These calculated values have been blurred a little, so none is exact.

This section concerns the C$_\text{O}$–Nb$_\text{Hf}$ center in m-hafnium oxide (remark: C_O–Nb_Hf(+5) may not be converged), whose binding energy (positive if they attract) (C_O(+4) + Nb_Hf(+1) → C_O–Nb_Hf(+5)) in approximate r²SCAN is -0.7 eV.
The table lists the approximate r2SCAN+rVV10 with HSE06 band edges conduction offset (film less substrate) for rhombohedral CsICl$_{2}$(11$\bar{2}$0)/zircon-type HfSiO$_{4}$(101) as -3.99 eV.
[approximate r2SCAN+rVV10] The unrelaxed work of separation for 1L-Bi$_{2}$Se$_{3}$/NiAl(110) (remark: the sheet didn't stay whole) is 1.7 J/m².
Next is CuAu(101) on B-ended ZrB2(0001) (aluminium diboride structure), where approximate r2SCAN+rVV10 puts the work of separation at about 3.22 J/m².
Approximate HSE | O interstitial migration in β-silicon nitride (P6$_{3}$/m, q=0) | migration barrier (along [0 0 1]) | about 1.5 eV
